Estimates, from a fitted model

# ML-estimated thermal conductivity [W/m·K]
K₂YLuF₈ = 2.74
Nd2Mn3SO5 = 2.29
Rb₃AlP₂ = 1.06
Dy₀.₉Er₀.₁FeO₃ = 4.03
Sr3In2Cl2O5 = 2.56
INiSb (F4̄3m) = 13.5
Rb₃Sr₃Al₂Ga₂Sb₇ = 1.20
EuZnPO (P4/nmm) = 2.85
NaSr₃I₇ = 0.483
Rb₄SnCl₆ = 0.462
PtYb6Ga2O8 (Fm-3m) = 2.17
MgFeBiO₄ = 3.31
ZnSiSb₂ = 12.8
Y₂Ni₁₂P₇ = 4.03
EuMg2Se3 = 2.08
CsYI₄ = 0.501
Cu₀.₅₅Na₀.₄In₀.₁₈Ga₀.₈₂Te₂ = 1.09
Ga₃SiI₁₃ = 0.65
Ca₄YbSiB₃O₁₂ = 3.69
Cs₃Sb₂I₆Cl₃ = 0.276
Ag₈SnBi₆S₁₅ = 0.308
LiY0.9Er0.1F4 = 4.74
LiAl2P3O11 = 3.74
Yb₁.₆Y₀.₄Si₂O₇ = 3.97
Tb4GeSeO7 = 2.43
HfNiSb = 11.0
Mg₂Ge₀.₁₆Si₀.₈₄ = 4.27
SrNa2Ge2O6 (P21) = 1.98
Ca0.98Sr0.02Cu1.86P2 = 18.9
Be₀.₃₅Zn₀.₆₅Se (F4̄3m) = 6.4
BaPtO₃ = 4.04
GaAsSeS₃ = 2.01